Surrogate-model predictions

ML-predicted r2SCAN+rVV10 gives a Fe(110) (Im-3m)/TiRe(111) (Pm-3m) junction a work of separation per unit area of 4.4 J m⁻².